{"formula": "NaLiV2Mo2O12", "sg": "Pm-3m", "case": "(110) surface, from the bulk band edges", "xc": "ML-r2SCAN meta-GGA", "ionization potential (IP) [eV]": 8.11}
{"formula": "Ba2MgCu2HgO6", "sg": "P4/mmm", "case": "(101) surface, from the bulk band edges", "xc": "ML-r2SCAN meta-GGA", "ionization potential (IP) [eV]": 3.49}
{"formula": "GaV5F24", "sg": "P-1", "case": "(10-2) surface, from the bulk band edges", "xc": "ML-HSE06 hybrid DFT", "ionization potential (IP) [eV]": 9.92}
{"formula": "monoclinic Ba₂MgO₇Si₂(110) slab", "case": "from the bulk band edges", "xc": "ML-HSE06 hybrid DFT", "ionization potential (IP) [eV]": 7.43}
{"formula": "GeW2O7", "sg": "P21", "case": "(10-1) surface, from the bulk band edges", "xc": "ML-HSE06 hybrid DFT", "ionization potential (IP) [eV]": 7.27}
{"formula": "C₉Si₁₀(010) slab", "sg": "C222", "case": "from the bulk band edges", "xc": "ML-HSE06 hybrid DFT", "ionization potential (IP) [eV]": 5.91}
{"formula": "AuBiGeMg₂Se₆(021) slab", "sg": "P-1", "case": "from the bulk band edges", "xc": "ML-HSE06 hybrid DFT", "ionization potential (IP) [eV]": 5.87}
{"formula": "As(Mn₂HO₄)(Mn₂H₂O₄)·2H₂O(-121) slab", "sg": "P-1", "case": "from the bulk band edges", "xc": "ML-r2SCAN+rVV10", "ionization potential (IP) [eV]": 4.82}
{"formula": "HgO₆V₂(11-1) slab", "sg": "C2/m", "case": "from the bulk band edges", "xc": "ML-HSE06 hybrid DFT", "ionization potential (IP) [eV]": 8.35}
{"formula": "CaGeMnO₆Sr(010) slab", "sg": "Pc", "case": "from the bulk band edges", "xc": "ML-HSE06 hybrid DFT", "ionization potential (IP) [eV]": 7.46}
{"formula": "In₂MoO₅(100) slab", "sg": "Aem2", "case": "from the bulk band edges", "xc": "ML-HSE06 hybrid DFT", "ionization potential (IP) [eV]": 5.70}
{"formula": "BaIO₂Sb(10-17) slab", "sg": "R3", "case": "from the bulk band edges", "xc": "ML-HSE06 hybrid DFT", "ionization potential (IP) [eV]": 5.73}